Calculated results with some random noise added

crystal & space group & case & theory & result \\
\hline
m-hafnium oxide & - & Mg–vacancy complex (Mg_Hf–Va_O) & approximate HSE & complex binding energy for neutral pair from neutral constituents (energy released on pairing) 6.92 eV \\
sinoite (disilicon dinitride oxide) & - & Al–Al complex (Al_Si–Al_Si) & approximate HSE & (-1/0) level relative to the valence band maximum 0.42 eV \\
zinc oxide & - & Ag–vacancy complex (Ag_Zn–Va_O) & approximate HSE & complex binding energy for Fermi energy at the valence band edge (energy released on pairing) 0.21 eV \\
bixbyite indium oxide & Ia-3, No. 206 & Al–Al complex (Al_In–Al_In) & approximate HSE & (0/+1) level relative to the valence band maximum 1 eV \\